Output of a DFT surrogate for known or invented materials (not simulated directly)

formula  space group  case  theory  remark  result
Li4Ga3Ce3O12Cl  P-43n, No. 218  -  ML-r²SCAN  -  E_f -2.7 eV atom⁻¹
Hf6U2Al9P3Ru14  Im-3m, No. 229  -  ML-r²SCAN  -  compression modulus 196 GPa
Sn3O4  P21/c  Cl on O's site  ML-HSE  further charges may be stable  (−/0) CTL above the VBM 2.4 eV
Mg2Mn3GaPt4Rh2  R3, No. 146  -  ML-r²SCAN  -  bulk resistivity at room temperature 26 micro-ohm cm
Cu2CdSnTeSe3  Cm, No. 8  N at the Se position (N_Se)  ML-r²SCAN+rVV10 with HSE06 band edges  further charges may be stable  (−/0) CTL above the VBM 0.0 eV
Na2HfF6 (sodium hexafluorohafnate)  P-3m1, No. 164  (0001) surface  ML-r²SCAN+rVV10  -  ionization potential 9.2 eV
tetragonal BiOF(001) covered by orthorhombic SrSnO3(010)  -  -  ML-r²SCAN+rVV10 with HSE06 band edges  -  valence band discontinuity ΔE_v (positive if higher in SrSnO3) 0.7 eV
amorphous Si83Mg17 oxide  -  -  ML-r²SCAN  a learned potential made the glass  static dielectric constant ε_0 4.7
β-Ga1.75Al0.25O3/β-Ga2O3, coherently strained to (001)-oriented β-Al1.25In0.25Ga0.5O3  -  -  an ML model of a dielectric-dependent hybrid+SOC  this method failed a lab check  valence band discontinuity ΔE_v (positive if higher in β-Al0.25Ga1.75O3) 0.0 eV
BaBe3O4  Cmmm  N on O's site, in the growth that favours it most  ML-r²SCAN with HSE06 band edges  further charges may be stable  defect formation energy with E_F halfway between the VBM and CBM 1.6 eV
ZnAl2SiN4  Pmc21  (012) surface  ML-r²SCAN+rVV10  -  ionization potential 5.5 eV
InGa7(BAs4O16)(AsO4)5  C2, No. 5  -  ML-r²SCAN  -  modulus of elasticity in shear 30 GPa